At the ML-DFT (r2SCAN) level, the Cd3GeO (01-12) surface (No. 166) shows a surface energy of 0.49 J m-2.
According to ML-r²SCAN with HSE06 band edges, Au_Mg in MgCO3 (No. 167) (remark: further charges may be stable) has an E(+1/0) - E_VBM of 1.91 eV.
According to ML-r²SCAN+rVV10, amorphous 61.5GeO2-21.5WO3-14.4TeO2-2.6Nb2O5 (mol%) (remark: a learned potential made the glass) has an elastic modulus of 44.7 GPa.
At the ML-r²SCAN+D4 level, ZnB5PO3NH6Cl2 (No. 14) shows an E_form of -0.98 eV/atom.
At the ML-r²SCAN+U level, Zn2V4O9 (No. 15) shows a hole eff. mass of 4.6 m_0.
According to ML-hybrid DFT (HSE06), B on Si's site in Al2SiO5 (Pnnm) (remark: further charges may be stable) has an E(0/-1) - E_VBM of 1.52 eV.
At the ML-hybrid DFT (HSE06) level, the Ca2Al2O5 (001) surface (No. 4) (from the bulk band edges) shows an ionization potential (IP) of 7.07 eV.
At the ML-DFT (r2SCAN) level, the Ca2Zn12Si5 (10-11) surface (No. 166) shows an E_vac − E_F of 3.96 eV.
According to ML-r²SCAN+U, InZn2FeO6 (No. 146) has a modulus of elasticity in shear of 65 GPa.
At the ML-r²SCAN with HSE06 band edges level, N_O in ZnGeO3 (No. 161) (under the most favorable growth conditions for the defect) (remark: further charges may be stable) shows a formation energy with the Fermi level at midgap of 2.75 eV.
At the ML-DFT (r2SCAN) level, Y(SeO3)F (No. 11) shows an E_form of -2.57 eV/atom.
According to ML-r²SCAN+rVV10, an isolated Ag solute atom in As (No. 166) has a dissolution energy from the elemental solute of 1.01 eV.